None of the values below was calculated or measured; each is a machine-learned estimate of what the named method would yield. Some random noise has been added.

Entry for the Re (hcp)/Si(001) interface with the Pt interstitial (remark: an idealized interface): ML-r2SCAN segregation energy per atom (most stable interface position minus a position inside the semiconductor) = -3.04 eV.
ML-HSE06 interstitial trapping energy for Si containing the Ru_i defect attached to a vacancy whose nearest neighbours include three Se (remark: all defects neutral): 1.35 eV.
Within ML-r2SCAN, the segregation energy (negative when the best interface site is more stable than a site inside the semiconductor) for the Ga_Si substitutional defect located at the SiGe(001)/LaGe boundary (remark: an idealized interface) comes to -0.7 eV.
As for the nearest-neighbour pair of substitutional vanadium on the Al site and Co at an interstitial site in AlAs (F-43m) (remark: all defects neutral), the pairwise binding energy with ML-HSE06 comes out at 1.6 eV.
Checked the ML-r2SCAN+rVV10 relaxed film-substrate work of separation for the Cu3Au(111)/Al-ended 211 MAX-type Ti2AlN(0001) boundary decorated with 0.69 ML of Ti (remark: this method has passed no lab check, and failed one on pairs that react) and got about 3.6 J/m2.
The ML-HSE06 number for the pair binding strength (energy by which the neutral pair lies below its separate neutral constituents) of a complex of Na occupying one In site and the Zr interstitial at nearest-neighbour separation in InP (F-43m) is about 2.87 eV.
System: an overlayer of TiN(001) on molybdenum disilicide-type WSi2(001) with B at a coverage of 1/3 ML at the buried interface (remark: this method has passed no lab check, and failed one on pairs that react); functional: ML-r2SCAN+rVV10; film-substrate work of separation (including relaxation, with the impurity remaining on the surface where it is more stable): 2.1 J/m2.
For Mg at a site normally held by Si at the junction of Pb (fcc) and Si(111) (remark: an idealized interface), we find the ML-r2SCAN interface segregation energy to be -1.5 eV.
For one P atom in place of a host S atom in the first coordination shell of Zn on the Mo sublattice in MoS2 (P63/mmc), the neutral-pair binding energy (positive when the pair is more stable than its separate neutral parts) expected from ML-HSE06 is 0.2 eV.
For silicon containing an extra Pt atom between lattice sites attached to a monovacancy with two Ga substituted in its first shell, the neutral-interstitial binding energy at the ML-HSE06 level of theory is about 4.16 eV.
Checked the ML-r2SCAN best-site segregation energy (interface minus semiconductor interior) for an extra Hf atom between lattice sites at an interface site in the Hf2Ni/Si(001) stack (remark: an idealized interface) and got -3.1 eV.
Entry for the Ag_i defect attached to a vacant site bordered by three S in substitutional positions in germanium: ML-HSE06 trap binding energy (last interstitial only, all species neutral, positive if trapped) = 2.4 eV.
The ML-HSE06 functional places the interstitial binding energy (relative to the existing neutral cluster and a distant neutral interstitial, positive if bound) for an interstitial W atom bound to the vacancy-dopant cluster PV in Ge at about 3.51 eV.
ML-r2SCAN+rVV10 predicts the work of separation (relaxed separated slabs minus the joined interface, per unit area, with the impurity on its preferred side) for an interface holding C at an areal density of 6.0 nm^-2 between Mo(110) and Sr-ended SrHfO3(010) (orthorhombic perovskite structure) (remark: this method failed a lab check: a work of adhesion's change between two substrates) to be about 0.6 J/m².
For reference, the ML-r2SCAN solute segregation energy (energy with the dopant at its preferred interface site less that with it in the semiconductor) for the Y (hcp)/Si(110) interface with Ti at an interstitial site (remark: an idealized interface) is -2.59 eV.
ML-HSE06 puts the defect binding energy (pair and separate parts all uncharged, positive means bound) for the Mo_Zr substitutional defect as a nearest neighbour of the Fe-on-Si substitution in ZrSiO4 at 1.6 eV.
